Machine-learning estimates for possibly hypothetical materials:

* interface between Nb0.6Hf0.4O2.3 and molybdenum disulfide monolayer: ML-r²SCAN with hybrid band edges (remark: a learned potential made the glass; this method failed a lab check) electron barrier 0.8 eV
* interface between terbium(III) oxide and tungsten disulfide monolayer: ML-r²SCAN with hybrid band edges (remark: a learned potential made the glass; this method failed a lab check; 4f levels left out) electron barrier 2.9 eV